Mg<sub>2</sub>Ta<sub>29</sub>Mo<sub>7</sub>Ir<sub>2</sub> intermetallic in Pmma
functional: ML-r2SCAN
ħω_p: 3.8 eV